Please note that all values here are machine-learned estimates of the indicated method's results, not actual calculations or measurements. Some random noise has been added.

The table lists the ML-estimated HSE06 neutral binding energy (referenced to the two isolated neutral defects, positive if pairing is favoured) for the nearest-neighbour pair of one Ag atom in an interstitial position and one Cl atom in an interstitial position in cubic BN as 3.7 eV.
Within the ML-estimated HSE06 approximation, the binding energy (neutral pair relative to its separate neutral parts, positive if bound) for the nearest-neighbour configuration of a single Mo interstitial and Nb substituting for Zn in ZnSe takes the value 2.1 eV.
With the ML-estimated HSE06 functional, the neutral complex binding energy for Ge occupying one Ti site and the Ti monovacancy on neighbouring sites in TiO2 (I41/amd) works out to -0.1 eV.
ML-estimated HSE06 predicts the binding energy (neutral pair relative to its separate neutral parts, positive if bound) for the Fe interstitial paired with Cr on the Sr sublattice at nearest-neighbour distance in SrTiO3 to be about 3.1 eV.
Method: ML-estimated HSE06; property: defect-defect binding energy; structure: a defect pair in wurtzite BeO with Si on the O sublattice next to substitutional Nb on the Be site (remark: all defects neutral); value: about 4.73 eV.
The ML-estimated HSE06 number for the association energy (energy released on pairing, with all species neutral) of the 1NN complex of the O-on-C substitution with the Sr_C substitutional defect in diamond is 6.59 eV.
Using ML-estimated HSE06, we find that the neutral complex binding energy for interstitial Ru immediately neighbouring an interstitial B atom in WSe2 (P63/mmc) is about 1.00 eV.
The ML-estimated HSE06 data give the defect-pair binding energy for TiO2 (I41/amd) containing one Na atom in an interstitial position and the Ag_i defect as nearest neighbours (remark: all defects neutral) as 0.81 eV.
The pair binding energy obtained with ML-estimated HSE06 for the Sr-on-Ga substitution and Cl on the P sublattice side by side in zinc-blende GaP (remark: all defects neutral) is about 3.1 eV.
Turning to Mn on the Mo sublattice as a nearest neighbour of Se occupying one S site in bulk 2H-MoS2, the ML-estimated HSE06 binding energy (drop in energy from two distant neutral defects to one neutral pair) amounts to 0.26 eV.
Here the neutral complex binding energy for the first-neighbour pair formed by Ge substituting for Zn and Nb on the Zn sublattice in zinc-blende ZnTe is given by ML-estimated HSE06 as 1.31 eV.
ML-estimated HSE06 | substitutional W on the Cd site and the C_i defect in adjacent positions in the CdTe lattice | defect-pair binding energy (all species neutral, positive for attraction) | 3.53 eV
In this work, the pairwise binding energy for a pair of adjacent defects in crystalline InGaZnO4, with Ga and Zn ordered in rows comprising a single Ba atom replacing In and an extra S atom between lattice sites (remark: all defects neutral) at the ML-estimated HSE06 level is about 1.2 eV.
Note that the ML-estimated HSE06 binding energy (neutral pair relative to its separate neutral parts, positive if bound) for substitutional C on the N site as a nearest neighbour of the Hf_B substitutional defect in bulk hexagonal BN is about 3.5 eV.
With ML-estimated HSE06, the binding energy (drop in energy from two distant neutral defects to one neutral pair) for Ta on the W sublattice next to F on the Se sublattice in bulk 2H-WSe2 is about 1.6 eV.
